Compound & Symmetry & System & Functional & Remark & (0/-1) CTL above the VBM [eV] \\
\hline
GeSe₂ (germanium diselenide) & P2₁/c, no. 14 & As_Ge defect & ML-HSE06 & further charges may be stable & 1.59 \\
ordered Mg₀.₂₅Zn₀.₇₅S & R3̄, no. 148 & V_Mg defect & ML-r²SCAN with HSE06 band edges & further charges may be stable & 1.13 \\
MgSiAs₂ (magnesium silicon arsenide) & I4̄2d, no. 122 & Fe_Mg defect & ML-r²SCAN with HSE06 band edges & further charges may be stable & 1.60 \\
InVO4 & P-1 & Mg on In's site & ML-r²SCAN+rVV10 with HSE06 band edges & further charges may be stable & 1.06 \\
FeF₃ (iron(III) fluoride) & R3̄c, no. 167 & Hᵢ defect & ML-HSE06 & further charges may be stable & 5.03 \\
As₂Cd₂InP₅ & C2, no. 5 & V_P defect & ML-DD-RSH-CAM & further charges may be stable & 0.90 \\
Cu2Al2SeS3 & C2 & Mg on Al's site & ML-HSE06 & further charges may be stable & 0.12 \\
antifluorite beryllium carbide & - & Al_C defect & ML-r²SCAN with HSE06 band edges & further charges may be stable & 1.38 \\
CrO3 & Pnma & P on Cr's site & ML-r²SCAN+rVV10 with HSE06 band edges & further charges may be stable & 2.23 \\
As₂Ba₂Mg & Cmc2₁, no. 36 & Asᵢ defect & ML-r²SCAN+rVV10 with HSE06 band edges & further charges may be stable & 0.84 \\
ordered Hf₀.₅Ti₀.₅O₂ & P2/c, no. 13 & Al_Hf defect & ML-r²SCAN with HSE06 band edges & further charges may be stable & 0.90 \\
AgSO3F & P21 & Ti on O's site & ML-HSE06 & further charges may be stable & 2.82 \\
Al₂Te₅ & C2/m, no. 12 & Sb_Te defect & ML-r²SCAN+rVV10 with HSE06 band edges & further charges may be stable & 0.73 \\
Ga₆Pb₅S₁₅Zn & Ama2, no. 40 & Zn_Ga defect & ML-DD-RSH-CAM & further charges may be stable & 0.48 \\
BeCd₃Te₄ & I4̄2m, no. 121 & Te_Cd defect & ML-r²SCAN+rVV10 with HSE06 band edges & further charges may be stable & 1.42 \\
ZnTiO₃ (zinc metatitanate) & R3̄, no. 148 & Hᵢ defect & ML-DD-RSH-CAM & further charges may be stable & 5.06 \\
ordered Mg₀.₇₅Zn₀.₂₅Te & Pmn2₁, no. 31 & V_Te defect & ML-DD-RSH-CAM & further charges may be stable & 2.93 \\
Ge7ZrO16 & P-1 & Fe on Zr's site & ML-DD-RSH-CAM & further charges may be stable & 1.78 \\
CaAl2S4 & Cccm & Mg on Al's site & ML-r²SCAN with HSE06 band edges & further charges may be stable & 0.92 \\
SSe₂Zn₃ & Cc, no. 9 & F_Se defect & ML-HSE06 & further charges may be stable & 2.17 \\
Ga₃Ru & P4₂/mnm, no. 136 & Mg_Ga defect & ML-r²SCAN+rVV10 with HSE06 band edges & further charges may be stable & 0.02 \\
CaMn2F10 & C2/c & F vacancy & ML-HSE06 & further charges may be stable & 4.52 \\
AgInTe₄Zn₂ & I4̄2m, no. 121 & N_Te defect & ML-r²SCAN+rVV10 with HSE06 band edges & further charges may be stable & 0.02 \\
GaF3 & R-3c & F vacancy & ML-HSE06 & further charges may be stable & 6.17 \\